- Ca4Mn3CoAs6O27 in P-1: ML-HSE06 hybrid DFT predicted Eg 2.67 eV
- Ag3LiB20S32 in I-42m: ML-HSE06 hybrid DFT predicted Eg 2.99 eV
- MgYKSeS2 in R3m: ML-GW (G0W0@r²SCAN) predicted Eg 4.05 eV
- Tl2SbAsO6 in R3: ML-HSE06 hybrid DFT predicted Eg 3.15 eV
- Cd12Zn3GeS16 in I-43m: ML-HSE06 hybrid DFT predicted Eg 1.54 eV
- In2VAl2PO11 in P1: ML-HSE06 hybrid DFT predicted Eg 4.28 eV
- Li3Yb5Nb6O24 in R3: ML-HSE06 hybrid DFT predicted Eg 4.44 eV
- CuCaF6 in Aem2: ML-HSE06 hybrid DFT predicted Eg 1.81 eV
- Sc2MgCaP in P-1: ML-HSE06 hybrid DFT predicted Eg 0.00 eV
- CrCoSe2 in P-4m2: ML-HSE06 hybrid DFT predicted Eg 0.54 eV
- NbTiLaO6 in Pm: ML-GW (G0W0@HSE06) predicted Eg 5.24 eV
- CdMgSe2 in I-42d: ML-HSE06+D3 predicted Eg 2.59 eV